Estimated by a model fitted to DFT

Q: What does estimated r2SCAN+rVV10 give for Fm-3m TaC(100) grown on Fm-3m CaSe(100) (remark: this method failed a lab check: work of separation)?
A: The work of separation is 0.61 J/m².

Q: What does estimated r2SCAN+rVV10 give for a Sr(001)/fluorite-type CeO2(111) stack (remark: this method failed a lab check: a work of adhesion's change between two substrates)?
A: The work of separation is 1.76 J/m².

Task: estimate the estimated r2SCAN+rVV10 result for C2/m Nb6C5(11-1) grown on Pbcn W2C(111).
Answer: work of separation 4.61 J/m²

Task: estimate the estimated r2SCAN+rVV10 result for Fm-3m HfN(100) grown on Immm Nb3B4(001).
Answer: work of separation 5.41 J/m²

Task: estimate the estimated r2SCAN+rVV10 result for P63/mmc AuSn(10-10) on P-3m1 Er2O2Se(0001) (remark: this method failed a lab check: work of separation).
Answer: work of separation 0.6 J/m²

Task: estimate the estimated r2SCAN+rVV10 result for P21/c ZrO2(110) on P42/mnm FeF2(101).
Answer: work of separation 1.31 J/m²

Q: What does estimated r2SCAN+rVV10 give for Pnma PtSi(101) grown on R-3m Ge4As2Te7(0001) (remark: this method failed a lab check: work of separation)?
A: The work of separation is 1.05 J/m².

Q: What does estimated r2SCAN+rVV10 give for Fd-3m NdMg2(111) grown on P63/mmc Ta3AlC2(0001)?
A: The work of separation is 3.18 J/m².

Q: What does estimated r2SCAN+rVV10 give for Fm-3m Pd(110) grown on I-42d CuBS2(101) (remark: this method failed a lab check: work of separation)?
A: The work of separation is 2.44 J/m².

Q: What does estimated r2SCAN+rVV10 give for Pm-3m ScAl3(100) grown on Fm-3m NiSi2(110)?
A: The work of separation is 2.32 J/m².

Task: estimate the estimated r2SCAN+rVV10 result for Pm-3m SrHg(100) on I41/amd In2S3(001) (remark: this method failed a lab check: work of separation).
Answer: work of separation 2.24 J/m²

Q: What does estimated r2SCAN+rVV10 give for Fm-3m Al(100) grown on Pnma PdSi(111)?
A: The work of separation is 2.46 J/m².